Machine-learning estimates, not calculations

{"formula": "LaRu2 (111) deposited on Co2FeGa (100)", "xc": "estimated r2SCAN+rVV10", "work of separation [J/m²]": 3.17}
{"formula": "Ca4P2O (101) deposited on RbLaSe2 (0001)", "xc": "estimated r2SCAN+rVV10", "work of separation [J/m²]": 0.74}
{"formula": "Nb5Si3 (100) deposited on Mo5Ge3 (100)", "xc": "estimated r2SCAN+rVV10", "work of separation [J/m²]": 3.91}
{"formula": "P-3m1 ZrTe2(0001) on P63/mmc Ti(0001)", "xc": "estimated r2SCAN+rVV10", "work of separation [J/m²]": 1.95}
{"formula": "PdAs2 (110) deposited on CoPt (100)", "xc": "estimated r2SCAN+rVV10", "work of separation [J/m²]": 2.82}
{"formula": "TiAl(101) on SrO(001) (rock salt structure)", "xc": "estimated r2SCAN+rVV10", "remark": "this method failed a lab check: a work of adhesion's change between two substrates", "work of separation [J/m²]": 1.06}
{"formula": "I-42m Cu2WS4(001) on Fm-3m ThO2(110)", "xc": "estimated r2SCAN+rVV10", "work of separation [J/m²]": 0.56}
{"formula": "NiB (110) deposited on ThP (100)", "xc": "estimated r2SCAN+rVV10", "work of separation [J/m²]": 2.68}
{"formula": "In (101) deposited on Ni3N (0001)", "xc": "estimated r2SCAN+rVV10", "work of separation [J/m²]": 2.99}
{"formula": "Ta (100) deposited on Pt3Ge2 (101)", "xc": "estimated r2SCAN+rVV10", "work of separation [J/m²]": 4.44}
{"formula": "Fm-3m Rb2TeCl6(100) on I41/a CaZnF4(001)", "xc": "estimated r2SCAN+rVV10", "work of separation [J/m²]": 0.26}
{"formula": "Gd3BiO3 (100) deposited on ZrOS (110)", "xc": "estimated r2SCAN+rVV10", "work of separation [J/m²]": 1.65}
{"formula": "TiSi (001) deposited on LaSeF (10-12)", "xc": "estimated r2SCAN+rVV10", "remark": "this method failed a lab check: work of separation", "work of separation [J/m²]": 1.15}
{"formula": "Al (100) deposited on SrH2 (011)", "xc": "estimated r2SCAN+rVV10", "remark": "this method failed a lab check: work of separation", "work of separation [J/m²]": 0.85}
{"formula": "Ta3AlC2 (0001) deposited on MgRh2O4 (111)", "xc": "estimated r2SCAN+rVV10", "remark": "this method failed a lab check: work of separation", "work of separation [J/m²]": 4.03}
{"formula": "Er (0001) deposited on Pr2O2S (01-11)", "xc": "estimated r2SCAN+rVV10", "remark": "this method failed a lab check: work of separation", "work of separation [J/m²]": 1.44}
{"formula": "B (01-12) deposited on orthorhombic BiVO4 (010)", "xc": "estimated r2SCAN+rVV10", "work of separation [J/m²]": 2.84}
{"formula": "Cmcm ZrSi2(001) on P21/m HfTe3(001)", "xc": "estimated r2SCAN+rVV10", "work of separation [J/m²]": 0.75}
{"formula": "P-421c Pd4Se(100) on Pnma PdGe(011)", "xc": "estimated r2SCAN+rVV10", "work of separation [J/m²]": 3.21}
{"formula": "I222 Ag2BaSnSe4(001) on Fm-3m SrO(100)", "xc": "estimated r2SCAN+rVV10", "work of separation [J/m²]": 0.45}
{"formula": "Pd (111) deposited on Ag (110)", "xc": "estimated r2SCAN+rVV10", "work of separation [J/m²]": 2.76}
{"formula": "ZrRu (100) deposited on Ni3Se2 (10-11)", "xc": "estimated r2SCAN+rVV10", "work of separation [J/m²]": 3.06}
{"formula": "P4/mmm TiAlN2(110) [rock salt (100)] on P63/mmc PdTe(10-11)", "xc": "estimated r2SCAN+rVV10", "work of separation [J/m²]": 1.29}
{"formula": "HgCdTe2 (100) [zincblende (110)] deposited on KI (100)", "xc": "estimated r2SCAN+rVV10", "work of separation [J/m²]": 0.17}